Estimates, from a fitted model

For each compound: ML-estimated highest Γ-point phonon frequency [meV]; ML-estimated bulk modulus [GPa]; ML-estimated melting point [K]; ML-estimated volume per atom [Å³/atom]
HSb0.0264Sn0.3036N0.58: 350, 18, 550, 12.12
LiAg3(PtO3)2 [C2/m]: 77, 100, 1200, 12.68
Fe2ZrO4: 87, 150, 1800, 11.64
Zr₂N₂O: 89, 210, 2600, 12.31
RbBaF₃: 36, 38, 1300, 22.0
K₂LiSc₀.₉₉Cr₀.₀₁Br₆: 34, 17, 870, 30.1
SrZn0.1Cd1.9As2: 22, 53, 1300, 25.3
AlGa₃La₄O₁₂: 91, 170, 1900, 11.89
Zn(HMoO4)2: 230, 41, 880, 12.94
TiAg3Cl7: 44, 25, 610, 23.5
SnGaTe: 31, 32, 880, 30.6
SbOBr₃: 91, 12, 420, 29.0
Yb₂BiO₂: 59, 70, 1800, 19.52
CrRhSeO₆: 100, 170, 1400, 10.41
C₆Cl₃.₅P₀.₅O₂: 240, 10, 520, 17.62
NbCu2AgO5: 100, 100, 1300, 12.27
NaNdTe₂O₆: 92, 47, 1200, 15.88
Al₄In₂S₉ [Pbam]: 62, 45, 1200, 21.8
CrCsSe₄S: 54, 16, 820, 28.8
HgAlSe2: 49, 37, 1000, 25.3
PPt: 55, 190, 1400, 15.71
ZnBi2B2S7: 110, 38, 1000, 21.1
Cd₀.₀₅Br₀.₉₅: 37, 10, 330, 33.8
YMn₅.₇Co₀.₃Sn₆: 32, 66, 1300, 18.45
Ba₄Sn₃Pd₂₀: 26, 110, 1600, 18.65
F₆Na₂Os: 76, 37, 870, 13.48
SrTe₂H₂O₈: 220, 61, 1100, 12.29
Rb₃Bi₂Cl₉: 35, 15, 850, 32.0
Cr₂CdTe₄: 30, 59, 1300, 27.4
GdO₆RbTe₂: 95, 40, 1300, 17.78
Co₂O₂(ReO₃): 100, 160, 1400, 11.04
SmNO₄: 170, 80, 1200, 12.50